At the ML-HSE06+D3 level, monoclinic AuBi₁₁Si₁₂Se₃₆ [C2] shows an estimated E_gap of 1.03 eV.
According to ML-r2SCAN+rVV10 with HSE06 band edges, P6/mmm ScB2(10-11) on Fm-3m CdF2(110) (remark: this method failed a lab check) has an n-type Schottky barrier of 0.03 eV.
At the ML-r2SCAN+rVV10 level, monoclinic Sn₄TeSe₂S [Cm] (absolute temperature 300 K) shows an isotopically pure lattice thermal conductivity of 1.17 W/(m·K).
According to ML-r2SCAN, Cd2SmNbO6 [P21/c] has a conduction-band effective mass of 0.50 m₀.
At the ML-r2SCAN level, CaMgV6As8 [P-3m1] shows a bare plasma frequency ωpl of 1.69 eV.
At the ML-r2SCAN level, a (201)-oriented monoclinic LiUO₃F surface [C2/c] shows a valence band maximum below the vacuum level of 7.49 eV.
At the ML-r2SCAN+U level, rhombohedral Ba₂Nb₃WO₁₂ [R3̄m] (remark: without LO-TO splitting) shows a highest Γ-point phonon frequency of 873 1/cm.
According to ML-r2SCAN+rVV10 with HSE06 band edges, Ba₃As₁₄(010) [P2₁/c] with an In(001) [I4/mmm] overlayer (remark: this method failed a lab check) has an n-type Schottky barrier of 0.63 eV.